Surrogate-model predictions

formula; space group; case; method; result
InP; F-43m; Ar interstitial in the +2 charge state, zinc-blende; estimated r2SCAN; migration barrier 1.38 eV
SiO2; P3221; I migration by the vacancy mechanism, α-quartz, on O's site, paired with a vacancy of O, charge +1; estimated r2SCAN; activation energy for migration 4.63 eV
TiO2; -; interstitial F in charge state -1, rutile; surrogate r2SCAN; migration barrier 0.61 eV
Al2O3; R-3c; Nb hopping via vacancies, corundum, on Al's site, paired with a vacancy of Al, charge -1; ML-predicted r2SCAN; activation energy for migration 2.72 eV
4H-SiC; -; Co_Si with a neighbouring V_Si in the 0 charge state; surrogate r2SCAN; hopping barrier for long-range diffusion 4.13 eV
GaAs; F-43m; mobile interstitial Sc in the +3 charge state, zinc-blende; ML-estimated r2SCAN; kinetic barrier to long-range diffusion 1.48 eV
YF3; Pnma; Sn migration by the interstitial mechanism, orthorhombic, charge +2; estimated r2SCAN; migration energy 1.42 eV
Al; -; substitutional S on the Al sublattice diffusing with a Al vacancy, fcc; ML-estimated r2SCAN; kinetic barrier to long-range diffusion 1.04 eV
NiSi; -; Ge_Ni bound to a nearest-neighbour Ni vacancy, orthorhombic; estimated r2SCAN; diffusion barrier 2.39 eV
WSe2; -; diffusing As interstitials in charge state 0, bulk 2H; estimated HSE06; migration energy 0.89 eV
BeO; P63mc; vacancy-mediated Zr diffusion, wurtzite, on Be's site, paired with a vacancy of Be, charge 0; ML-r2SCAN; migration enthalpy 2.47 eV
In2O3; -; Br_O-V_O pair in the +1 charge state, bixbyite; ML-HSE06; rate-limiting migration barrier 2.79 eV
WS2; P63/mmc; interstitial silicon diffusion, bulk 2H, charge +4; ML-predicted r2SCAN; migration barrier 1.45 eV
ZrO2; P21/c; I migration by the vacancy mechanism, monoclinic, on O's site, paired with a vacancy of O, charge +3; ML-estimated HSE06; activation energy for migration 2.49 eV
rhombohedral LaAlO3; -; N interstitial [-3]; ML-HSE06; hopping barrier for long-range diffusion 1.72 eV
BAs; -; Re_B-V_B pair with charge +1, zinc-blende; ML-predicted HSE06; migration barrier 4.04 eV